Predictions of a model fitted to DFT.

Formula & Functional & Remark & Static dielectric constant \\
\hline
Si$_{53}$H$_{26}$C$_{21}$ glass (2.307 g/cm3) & ML-DFT (r2SCAN) & a learned potential made the glass & 13.0 \\
Ge$_{25}$S$_{58}$Br$_{17}$ glass & ML-DFT (r2SCAN) & a learned potential made the glass & 5.92 \\
amorphous Si65La35 oxynitride with 54% N & ML-DFT (r2SCAN) & a learned potential made the glass & 14.9 \\
Ge$_{40}$As$_{16}$Sb$_{10}$Te$_{34}$ glass & ML-DFT (r2SCAN) & a learned potential made the glass & 29.4 \\
69.5SiO$_2$–19.8B$_2$O$_3$–10.8TiO$_2$ glass (mol%) & ML-DFT (r2SCAN) & a learned potential made the glass & 4.11 \\
amorphous Ta47W29Hf24 oxide & ML-DFT (r2SCAN) & a learned potential made the glass & 14.5 \\
amorphous Y69Al27Zr4 oxide & ML-DFT (r2SCAN) & a learned potential made the glass & 16.3 \\
74GeO$_2$–26SrO glass (mol%) & ML-DFT (r2SCAN) & a learned potential made the glass & 9.0 \\
amorphous Ni72B28 oxide & ML-DFT (r2SCAN) & a learned potential made the glass & 9.5 \\
amorphous Co70In30 oxide & ML-DFT (r2SCAN) & a learned potential made the glass & 14.5 \\
Si$_{0.95}$Y$_{0.05}$O$_{0.79}$N$_{0.79}$ glass & ML-DFT (r2SCAN) & a learned potential made the glass & 6.88 \\
58.2SnO$_2$–21.2Ta$_2$O$_5$–20.6GeO$_2$ glass (mol%) & ML-DFT (r2SCAN) & a learned potential made the glass & 14.3 \\